Machine-learning estimates for possibly hypothetical materials (not simulated directly):

With ML-r2SCAN+rVV10 with HSE06 band edges, we obtain for I4/m Nb4N5(100) on P-4m2 InGaAs2(112) [zincblende (110)] (remark: this method failed a lab check) an electron barrier of 0.1 eV.
With ML-r2SCAN+rVV10 with HSE06 band edges, we obtain for TaIr₃(110) on top of CuSbS₂(001) (remark: this method failed a lab check) an electron barrier of 0.7 eV.
With ML-r2SCAN+rVV10 with HSE06 band edges, we obtain for P63/mmc C(0001) on Pnma Ca3AsN(100) (remark: this method failed a lab check) an electron barrier of 1.7 eV.
Calculations on Os(10-11) on top of VFeSb(110) with ML-r2SCAN+rVV10 with HSE06 band edges (remark: this method failed a lab check) yield an electron barrier of 0.6 eV.
Calculations on Nb₆C₅(11-1) on top of BeS(110) with ML-r2SCAN+rVV10 with HSE06 band edges (remark: this method failed a lab check) yield an electron barrier of 1.4 eV.
With ML-r2SCAN+rVV10 with HSE06 band edges, we obtain for Ir(111) on top of Li₂Te(111) (remark: this method failed a lab check) an electron barrier of 1.1 eV.
With ML-r2SCAN+rVV10 with HSE06 band edges, we obtain for LiGa(110) on top of BeSe(100) (remark: this method failed a lab check) an electron barrier of 1.6 eV.
Calculations on Cu(100) on top of InS(100) with ML-r2SCAN+rVV10 with HSE06 band edges (remark: this method failed a lab check) yield an electron barrier of 0.1 eV.
Calculations on Pm-3m ScPd3(100) on Fm-3m MgO(100) with ML-r2SCAN+rVV10 with HSE06 band edges (remark: this method failed a lab check) yield an electron barrier of 3.2 eV.
Calculations on ScAl₃(100) on top of cubic HfO₂(111) with ML-r2SCAN+rVV10 with HSE06 band edges (remark: this method failed a lab check) yield an electron barrier of 1.2 eV.
With ML-r2SCAN+rVV10 with HSE06 band edges, we obtain for I4/mmm WSi2(001) on Pmn21 Te2SO7(010) (remark: this method failed a lab check) an electron barrier of 0.9 eV.
With ML-r2SCAN+rVV10 with HSE06 band edges, we obtain for Mo₂GaC(0001) on top of Sc₂O₃(100) (remark: this method failed a lab check) an electron barrier of 1.7 eV.
Calculations on TmMg(100) on top of BaAgP(10-10) with ML-r2SCAN+rVV10 with HSE06 band edges (remark: this method failed a lab check; 4f levels left out) yield an electron barrier of 0.5 eV.
Calculations on WSi₂(001) on top of Ga₃PO₇(11-20) with ML-r2SCAN+rVV10 with HSE06 band edges (remark: this method failed a lab check) yield an electron barrier of 1.2 eV.
With ML-r2SCAN+rVV10 with HSE06 band edges, we obtain for V₃Si(100) on top of AlInAs₂(100) [zincblende (110)] (remark: this method failed a lab check) an electron barrier of 0.5 eV.
With ML-r2SCAN+rVV10 with HSE06 band edges, we obtain for YSb(100) on top of BAs(110) (remark: this method failed a lab check) an electron barrier of 1.3 eV.
With ML-r2SCAN+rVV10 with HSE06 band edges, we obtain for Fm-3m TaN(100) on I4/mmm Ba2ZnN2(110) (remark: this method failed a lab check) an electron barrier of 0.0 eV.
Calculations on PdSi(111) on top of Ba₂ZrO₄(001) with ML-r2SCAN+rVV10 with HSE06 band edges (remark: this method failed a lab check) yield an electron barrier of 1.1 eV.
With ML-r2SCAN+rVV10 with HSE06 band edges, we obtain for Fe₄N(110) on top of YSF(0001), lattice match 2 (remark: this method failed a lab check) an electron barrier of 0.9 eV.
With ML-r2SCAN+rVV10 with HSE06 band edges, we obtain for LiPb(10-11) on top of c-BN(110) (remark: this method failed a lab check) an electron barrier of 2.1 eV.
Calculations on ZrW₂(110) on top of MnTe(0001) with ML-r2SCAN+rVV10 with HSE06 band edges (remark: this method failed a lab check) yield an electron barrier of 0.9 eV.
Calculations on P4/mmm CuAu(110) on C2/c Nb2O5(100) with ML-r2SCAN+rVV10 with HSE06 band edges (remark: this method failed a lab check) yield an electron barrier of 0.2 eV.
Calculations on PaN(111) on top of LiO(0001) with ML-r2SCAN+rVV10 with HSE06 band edges (remark: this method failed a lab check) yield an electron barrier of 2.7 eV.
Calculations on Fm-3m Au(110) on F-43m GaP(100) with ML-r2SCAN+rVV10 with HSE06 band edges (remark: this method failed a lab check) yield an electron barrier of 1.4 eV.
With ML-r2SCAN+rVV10 with HSE06 band edges, we obtain for Pm-3m LaZn(110) on P-3c1 Mg4Ta2O9(0001) (remark: this method failed a lab check) an electron barrier of 0.7 eV.
With ML-r2SCAN+rVV10 with HSE06 band edges, we obtain for Bi₂Ir₂O₇(111) on top of CuInO₂(01-12) (remark: this method failed a lab check) an electron barrier of 0.5 eV.
With ML-r2SCAN+rVV10 with HSE06 band edges, we obtain for P63/mmc Be(0001) on Fm-3m CaO(100), fit 2 (remark: this method failed a lab check) an electron barrier of 3.3 eV.
With ML-r2SCAN+rVV10 with HSE06 band edges, we obtain for Ti₃O(0001) on top of BaAl₂O₄(0001) (remark: this method failed a lab check) an electron barrier of 0.9 eV.
Calculations on YSi(111) on top of KI(110) with ML-r2SCAN+rVV10 with HSE06 band edges (remark: this method failed a lab check) yield an electron barrier of 1.4 eV.
With ML-r2SCAN+rVV10 with HSE06 band edges, we obtain for HoAs(100) on top of rhombohedral Al₂O₃(11-23), lattice match 2 (remark: this method failed a lab check; 4f levels left out) an electron barrier of 4.1 eV.
With ML-r2SCAN+rVV10 with HSE06 band edges, we obtain for Ta₂AlC(0001) on top of Si(100) (remark: this method failed a lab check) an electron barrier of 0.5 eV.
With ML-r2SCAN+rVV10 with HSE06 band edges, we obtain for Ru(10-11) on top of NaN₃(01-12) (remark: this method failed a lab check) an electron barrier of 2.4 eV.